These calculated values have been blurred a little, so none is exact

4H-SiC, Sc on Si's site next to Sc on Si's site by approximate HSE06 => binding energy (positive if they attract) (Sc_Si(0) + Sc_Si(0) → Sc_Si–Sc_Si(0)) 0.13 eV
alpha-Al2O3 in R-3c, nearest-neighbor pair of a Cu_i interstitial and carbon at an oxygen site by approximate HSE06 (remark: a level of C_O–Cu_i may be missing) => binding energy of the +1 complex 1.91 eV